Estimates from a network trained on simulations for real and hypothetical materials:

monoclinic As₂S₃(010) covered by trigonal Ta₂N(112̄1̄); ML-r2SCAN+rVV10 (remark: this method failed a lab check); interfacial work of separation: 2.80 J/m2
Pm-3m KMgF3(100) on Fm-3m Co(100); ML-r2SCAN+rVV10 (remark: this method failed a lab check); interfacial work of separation: 0.82 J/m2
cubic Li₂Se(111) covered by tetragonal SrGa₄(112); ML-r2SCAN+rVV10 (remark: this method failed a lab check); interfacial work of separation: 0.46 J/m2
trigonal AlAsO₄(011̄2) covered by trigonal SrMg₂Bi₂(0001); ML-r2SCAN+rVV10 (remark: this method failed a lab check); interfacial work of separation: 1.61 J/m2
hexagonal TaSi₂(0001) covered by cubic Ta(111); ML-r2SCAN+rVV10 (remark: this method failed a lab check); interfacial work of separation: 4.66 J/m2
hexagonal BeO(101̄0) covered by tetragonal Pb₂ZrTiO₆(110) [perovskite (100)]; ML-r2SCAN+rVV10 (remark: this method failed a lab check); interfacial work of separation: 1.50 J/m2
cubic RuSe₂(100) covered by cubic GaP(100); ML-r2SCAN+rVV10 (remark: this method failed a lab check); interfacial work of separation: 1.51 J/m2
Fm-3m Ir(100) on R-3m SrCN2(01-12); ML-r2SCAN+rVV10 (remark: this method failed a lab check); interfacial work of separation: 1.35 J/m2
orthorhombic Ca₃VN₃(010) covered by cubic ScPt(110); ML-r2SCAN+rVV10 (remark: this method failed a lab check); interfacial work of separation: 1.40 J/m2
P63/mmc Cd(0001) on P63/mmc Pt2Si3(0001); ML-r2SCAN+rVV10 (remark: this method failed a lab check); interfacial work of separation: 1.67 J/m2
monoclinic Ga₂O₃(100) covered by orthorhombic Sc₂Se₃(001); ML-r2SCAN+rVV10 (remark: this method failed a lab check); interfacial work of separation: 0.66 J/m2
cubic Ge(111) covered by tetragonal Ba₂CaWO₆(101); ML-r2SCAN+rVV10 (remark: this method failed a lab check); interfacial work of separation: 1.01 J/m2